Output of a DFT surrogate for possibly hypothetical materials:

[ML-r2SCAN with HSE06's shift] amorphous 31.6Al₂O₃·48.7HfO₂·19.7SiO₂ (remark: a learned potential made the glass; this method failed a lab check): estimated Tauc gap = 5.9 eV
[ML-DFT (r2SCAN)] Au2Ga3Al [C2221], (100) surface: work function Φ = 4.5 eV